an ML model of the study of adsorption in HSE06+D4 (starting from r2SCAN+rVV10's structures) gives La$_{4}$YTe$_{3}$ (001) [I4/mmm] a HSE06-D4 E$_{ad}$ of H of -0.73 eV.

ML-r2SCAN+rVV10 with HSE06 band edges predicts that an Ag monovacancy (V$_{\mathrm{Ag}}$) in AgGaSSe [Cc] (in the growth regime where the defect forms most readily) (remark: further charges may be stable) has an E$_{form}$ (E$_{F}$ at midgap) of 0.06 eV.

ML-RPBE predicts that LaPt$_{2}$Al$_{5}$ (001) [Immm] has an energy of oxygen adsorption with the revised Perdew–Burke–Ernzerhof (RPBE) functional of -1.97 eV.

ML-r2SCAN predicts that BaPdPuO$_{6}$ [P$\bar{3}$1c] has an effective mass of a hole (m*$_{h}$) of 8.2 m₀.